an ML model of a dielectric-dependent hybrid + spin-orbit coupling predicts that the junction between SrZrxTi1−xO3 (x = 0.5) and BaTiO3, pseudomorphic on LaSc0.5In0.5O3(001) (remark: this method failed a lab check) has a valence band offset of the first layer with respect to the second layer of -0.51 eV.

an ML model of a dielectric-dependent hybrid + spin-orbit coupling gives the junction between BaxSr1−xZrO3 (x = 0.5) and Ba0.5Sr0.5Zr0.75Sn0.25O3, pseudomorphic on Ba0.5Pb0.5SnO3(001) (remark: this method failed a lab check) a valence band offset of the first layer with respect to the second layer of 0.07 eV.

an ML model of a dielectric-dependent hybrid + spin-orbit coupling gives the junction between β-(AlxGa1−x)2O3 (x = 0.375) and β-AlInxGa1−xO3 (x = 0.5), pseudomorphic on β-Al0.5Ga1.5O3(010) (remark: this method failed a lab check) a valence band offset of the first layer with respect to the second layer of 0.03 eV.

an ML model of a dielectric-dependent hybrid + spin-orbit coupling gives the junction between YScO3 and AgTaO3, pseudomorphic on KTa0.25Nb0.75O3(001) (remark: this method failed a lab check) a valence band offset of the first layer with respect to the second layer of -0.65 eV.

an ML model of a dielectric-dependent hybrid + spin-orbit coupling gives the junction between KxNa1−xNbO3 (x = 0.5) and PbSnxTi1−xO3 (x = 0.25), pseudomorphic on K0.5Na0.5Ta0.75Nb0.25O3(001) (remark: this method failed a lab check) a valence band offset of the first layer with respect to the second layer of -0.92 eV.

an ML model of a dielectric-dependent hybrid + spin-orbit coupling gives the junction between NaTaxNb1−xO3 (x = 0.25) and LaAlxSc1−xO3 (x = 0.5), pseudomorphic on KTaO3(001) (remark: this method failed a lab check) a valence band offset of the first layer with respect to the second layer of 0.16 eV.

an ML model of a dielectric-dependent hybrid + spin-orbit coupling predicts that the junction between SrZrO3 and K0.5Na0.5Ta0.5Nb0.5O3, pseudomorphic on Ba0.5Ca0.5HfO3(001) (remark: this method failed a lab check) has a valence band offset of the first layer with respect to the second layer of -0.65 eV.

an ML model of a dielectric-dependent hybrid + spin-orbit coupling predicts that the junction between SrZrxHf1−xO3 (x = 0.25) and BaxSr1−xHfO3 (x = 0.5), pseudomorphic on LaScO3(001) (remark: this method failed a lab check) has a valence band offset of the first layer with respect to the second layer of -0.02 eV.

an ML model of a dielectric-dependent hybrid + spin-orbit coupling gives the junction between β-(AlxIn1−x)2O3 (x = 0.75) and β-Ga2O3, pseudomorphic on β-Al1.5In0.25Ga0.25O3(010) (remark: this method failed a lab check) a valence band offset of the first layer with respect to the second layer of -0.20 eV.

an ML model of a dielectric-dependent hybrid + spin-orbit coupling gives Sr0.5Ca0.5TiO3/La0.5Y0.5LuO3 on KSbO3(001) (remark: this method failed a lab check) a valence band offset of the first layer with respect to the second layer of -0.34 eV.

an ML model of a dielectric-dependent hybrid + spin-orbit coupling predicts that NaTaO3/Ba0.5Sr0.5TiO3 on PbHf0.5Ge0.5O3(001) (remark: this method failed a lab check) has a valence band offset of the first layer with respect to the second layer of -0.41 eV.

an ML model of a dielectric-dependent hybrid + spin-orbit coupling gives the junction between K0.5Na0.5Ta0.25Nb0.75O3 and YAlO3, pseudomorphic on SrTiO3(001) (remark: this method failed a lab check) a valence band offset of the first layer with respect to the second layer of 0.22 eV.

an ML model of a dielectric-dependent hybrid + spin-orbit coupling gives K0.5Na0.5TaO3/K0.5Na0.5Ta0.5Nb0.5O3 on KTaO3(001) (remark: this method failed a lab check) a valence band offset of the first layer with respect to the second layer of -0.11 eV.

an ML model of a dielectric-dependent hybrid + spin-orbit coupling gives the junction between NaSbO3 and SrHfO3, pseudomorphic on BaSn0.25Ti0.75O3(001) (remark: this method failed a lab check) a valence band offset of the first layer with respect to the second layer of -0.16 eV.

an ML model of a dielectric-dependent hybrid + spin-orbit coupling predicts that the junction between β-(InxGa1−x)2O3 (x = 0.125) and β-AlGaO3, pseudomorphic on β-Al1.25Ga0.75O3(001) (remark: this method failed a lab check) has a valence band offset of the first layer with respect to the second layer of 0.19 eV.

an ML model of a dielectric-dependent hybrid + spin-orbit coupling predicts that the junction between LaScO3 and CaSnO3, pseudomorphic on SrTiO3(001) (remark: this method failed a lab check) has a valence band offset of the first layer with respect to the second layer of 0.90 eV.

an ML model of a dielectric-dependent hybrid + spin-orbit coupling predicts that the junction between BaxSr1−xZrO3 (x = 0.5) and NaSbO3, pseudomorphic on K0.5Ag0.5NbO3(001) (remark: this method failed a lab check) has a valence band offset of the first layer with respect to the second layer of 0.28 eV.

an ML model of a dielectric-dependent hybrid + spin-orbit coupling predicts that the junction between SrGeO3 and SrTiO3, pseudomorphic on LaScO3(001) (remark: this method failed a lab check) has a valence band offset of the first layer with respect to the second layer of -0.06 eV.

an ML model of a dielectric-dependent hybrid + spin-orbit coupling predicts that the junction between KTaO3 and BiAlxSc1−xO3 (x = 0.25), pseudomorphic on YAl0.5Lu0.5O3(001) (remark: this method failed a lab check) has a valence band offset of the first layer with respect to the second layer of -1.04 eV.

an ML model of a dielectric-dependent hybrid + spin-orbit coupling gives the junction between LaGaxSc1−xO3 (x = 0.25) and CaSnO3, pseudomorphic on Na0.5Ag0.5SbO3(001) (remark: this method failed a lab check) a valence band offset of the first layer with respect to the second layer of 0.88 eV.

an ML model of a dielectric-dependent hybrid + spin-orbit coupling gives the junction between β-AlInxGa1−xO3 (x = 0.25) and β-Al0.5In0.25Ga1.25O3, pseudomorphic on β-Al0.5In0.5GaO3(−201) (remark: this method failed a lab check) a valence band offset of the first layer with respect to the second layer of -0.20 eV.

an ML model of a dielectric-dependent hybrid + spin-orbit coupling gives the junction between PbSnxTi1−xO3 (x = 0.5) and NaSbO3, pseudomorphic on LaAl0.5Ga0.5O3(001) (remark: this method failed a lab check) a valence band offset of the first layer with respect to the second layer of 1.94 eV.

an ML model of a dielectric-dependent hybrid + spin-orbit coupling gives the junction between β-(AlxGa1−x)2O3 (x = 0.75) and β-AlGaO3, pseudomorphic on β-Al1.5In0.5O3(010) (remark: this method failed a lab check) a valence band offset of the first layer with respect to the second layer of -0.14 eV.

an ML model of a dielectric-dependent hybrid + spin-orbit coupling predicts that the junction between PbTiO3 and KxAg1−xSbO3 (x = 0.5), pseudomorphic on CaZr0.75Ti0.25O3(001) (remark: this method failed a lab check) has a valence band offset of the first layer with respect to the second layer of 0.68 eV.

an ML model of a dielectric-dependent hybrid + spin-orbit coupling predicts that the junction between PbHfO3 and PbTiO3, pseudomorphic on KNbO3(001) (remark: this method failed a lab check) has a valence band offset of the first layer with respect to the second layer of -0.31 eV.

an ML model of a dielectric-dependent hybrid + spin-orbit coupling gives the junction between LaAlxSc1−xO3 (x = 0.75) and LaAlO3, pseudomorphic on GdScO3(001) (remark: this method failed a lab check) a valence band offset of the first layer with respect to the second layer of -0.06 eV.

an ML model of a dielectric-dependent hybrid + spin-orbit coupling gives the junction between Ba0.5Sr0.5Sn0.25Ge0.75O3 and BaxCa1−xZrO3 (x = 0.5), pseudomorphic on KTa0.25Nb0.75O3(001) (remark: this method failed a lab check) a valence band offset of the first layer with respect to the second layer of 0.45 eV.

an ML model of a dielectric-dependent hybrid + spin-orbit coupling predicts that the junction between SrSnO3 and LaScO3, pseudomorphic on Sr0.5Pb0.5SnO3(001) (remark: this method failed a lab check) has a valence band offset of the first layer with respect to the second layer of -0.63 eV.

an ML model of a dielectric-dependent hybrid + spin-orbit coupling gives the junction between NaTaO3 and KTaO3, pseudomorphic on LaAl0.75Sc0.25O3(001) (remark: this method failed a lab check) a valence band offset of the first layer with respect to the second layer of -0.13 eV.

an ML model of a dielectric-dependent hybrid + spin-orbit coupling predicts that the junction between BaxPb1−xTiO3 (x = 0.5) and CaxPb1−xSnO3 (x = 0.5), pseudomorphic on BaTiO3(001) (remark: this method failed a lab check) has a valence band offset of the first layer with respect to the second layer of 0.18 eV.

an ML model of a dielectric-dependent hybrid + spin-orbit coupling gives the junction between NaTaO3 and SrSnO3, pseudomorphic on LSAT(001) (remark: this method failed a lab check) a valence band offset of the first layer with respect to the second layer of 0.29 eV.

an ML model of a dielectric-dependent hybrid + spin-orbit coupling predicts that the junction between BaSnO3 and PbHfxTi1−xO3 (x = 0.5), pseudomorphic on KNbO3(001) (remark: this method failed a lab check) has a valence band offset of the first layer with respect to the second layer of -1.57 eV.